# Values estimated by a neural network (not calculations)

## PbTl4TeO6 (space group C2)
ML-r²SCAN results
estimated electronic band gap: 1.92 eV

## SnIr2Ca5 (space group I4/mcm)
ML-r²SCAN results
estimated electronic band gap: 0.00 eV

## SiSnAu2C2 (space group C2/m)
ML-r²SCAN results
estimated electronic band gap: 0.00 eV

## Ti2W2P3S (space group R-3m)
ML-r²SCAN results
estimated electronic band gap: 0.00 eV

## Al2RuSc6 (space group P-62m)
ML-r²SCAN results
estimated electronic band gap: 0.00 eV

## Cu27Mn4Hf (space group C2)
ML-r²SCAN results
estimated electronic band gap: 0.00 eV

## K2CdBr3Cl (space group Immm)
ML-r2SCAN+rVV10 results
estimated electronic band gap: 3.19 eV

## Mo4W5V4 (space group Fmm2)
ML-r²SCAN results
estimated electronic band gap: 0.00 eV

## RuMnPrSrO6 (space group Pc)
ML-r2SCAN+U results
remark: 4f levels left out
estimated electronic band gap: 0.32 eV

## Ga4MnZnS8 (space group C2)
ML-r²SCAN results
estimated electronic band gap: 2.52 eV

## Cu2NpCl5F6 (space group Cccm)
ML-r2SCAN+rVV10 results
estimated electronic band gap: 0.16 eV

## PtMgCa (space group P-62m)
ML-r²SCAN results
estimated electronic band gap: 0.00 eV